Values estimated by a neural network (not first-principles results)

We ran ML-r2SCANh on Ca3As2 [P-3m1] and found that its crystal density is 3.1 g/cm³.